Machine-learning estimates, not calculations

With ML-predicted r2SCAN, we obtain for Zn_Si–V_Si pair, q = -2 in 4H-SiC a migration barrier of 3.74 eV.

With ML-HSE06, we obtain for As on Ga's site next to C on Ga's site in wurtzite GaN (remark: shallow levels aren't counted) a ε(+3/+1) measured down from the conduction band edge of 1.41 eV.